Predictions of a model fitted to DFT for real and hypothetical materials (not first-principles results).

Formula  Method  Remark  Separation work [J/m²]
I41md TaP(001) on R-3c Ti2O3(0001)  ML-r2SCAN+rVV10  this method failed a lab check  3.15
Ag$_{3}$PO$_{4}$(110) [P$\bar{4}$3n] on a Ba$_{2}$PbO$_{4}$(112) [I4/mmm] substrate  ML-r2SCAN+rVV10  this method failed a lab check  1.33
Co(10$\bar{1}$1) [P6$_{3}$/mmc] on a SrHCl(001) [P4/nmm] substrate  ML-r2SCAN+rVV10  this method failed a lab check  0.59
NbPd$_{3}$(101) [I4/mmm] on a PbSb$_{2}$O$_{6}$(10$\bar{1}$2) [P$\bar{3}$1m] substrate  ML-r2SCAN+rVV10  this method failed a lab check  3.44